Predictions of a model fitted to DFT for possibly hypothetical materials

ML-DFT-r2SCAN run on CrIr6Al5 (Cmmm) finished: fractional change in magnetic moment per fractional change in volume = 0.73